This document contains no calculations or measurements, only machine-learned estimates of what each named method would give. Some random noise has been added.

The incremental interstitial binding energy obtained with ML-estimated HSE06 for a single Bi4V defect in Ge (germanium) after capturing an extra Na atom between lattice sites (remark: all defects neutral) is 0.5 eV.
The entry for Pd (111) deposited over an amount of Ti equivalent to 1/3 ML on KTaO₃ (110) (remark: this method failed a lab check: a work of adhesion's change between two substrates) records the ML-estimated r2SCAN+rVV10 relaxed separation work (lower of the values for leaving the impurity on the film or on the substrate) as 1.7 J/m^2.
The short answer is that the ML-estimated HSE06 E_bind (neutral defects, positive means attraction) for a pair made of a missing calcium atom and sulfur incorporated on the fluorine sublattice in cubic calcium fluoride is 3.7 eV.
For an overlayer of Rh (111) on Sr₂TiO₄ (001) with 6.0 atoms of Si per square nanometre at the buried interface (remark: this method failed a lab check: a work of adhesion's change between two substrates), the ML-estimated r2SCAN+rVV10 work of separation after relaxation is about 2.7 J/m^2.
ML-estimated r2SCAN+rVV10 predicts the relaxed work of separation (cost per unit area of detaching the film, with the impurity on the more favourable face) for Ag (111)/Ni₂B (112) with 2.8 N atoms per square nanometre between film and substrate (remark: this method has passed no lab check, and failed one on pairs that react) to be about 2.2 J/m^2.
For reference, the ML-estimated HSE06 pair binding energy (isolated defects minus complex) for neutral pair from neutral constituents for In-site Bi next to an interstitial Hf atom in ZB indium phosphide is about 1.2 eV.
ML-estimated HSE06 predicts the association energy (neutral pair from neutral constituents, positive if bound) for F on Si's site next to Sr on Ge's site in zinc-blende SiGe (F-43m, an ordered alloy) to be 3.9 eV.
ML-estimated r²SCAN predicts the bulk-to-interface transfer energy (dopant energy at the best interface site minus that in the semiconductor) for one Cu atom in an interstitial position located at the Si (111)/NbCr₂ boundary (remark: an idealized interface) to be about -2.3 eV.
Checked the ML-estimated r²SCAN segregation energy for an extra vanadium atom between lattice sites in the interfacial region of amorphous Al₂O₃/Si₃Ge (001) (remark: an idealized interface; a learned potential made the glass) and got -1.3 eV.
Property: pairing energy (neutral defects, > 0 is attractive); system: a pair made of Si-site Sb and an interstitial vanadium atom in zinc-blende SiGe (an ordered alloy); ML-estimated HSE06 value: about 0.17 eV.
